AuInTe2 in Cc
functional: ML-HSE06 hybrid DFT
predicted E_gap with SO coupling: 1.32 eV

trigonal TiTe2(0001) with a cubic Pt(110) overlayer
functional: ML-r2SCAN+rVV10
work function difference (Pt minus TiTe2): 0.46 eV

Mg3Zr5Si2B in Amm2
functional: ML-r2SCAN meta-GGA
cohesive energy of the solid: 4.92 eV atom⁻¹

Sc2Cu3AgSi4 in P-4m2, #115
functional: ML-r2SCAN meta-GGA
smallest principal Drude plasma energy ħω_p: 3.48 eV

ScInO3 in P63cm, #185
functional: ML-r2SCAN+rVV10
cohesive energy of the solid: 5.87 eV atom⁻¹

Zr6RhSn2 in P-62m, #189
functional: ML-r2SCAN meta-GGA
CIE L*: 76.9

PbSnF6 in R-3m, #166
functional: ML-r2SCAN meta-GGA
predicted minimum direct energy gap: 5.15 eV

RuSi2O6 in C2
functional: ML-HSE06 hybrid DFT
predicted E_gap with SO coupling: 2.43 eV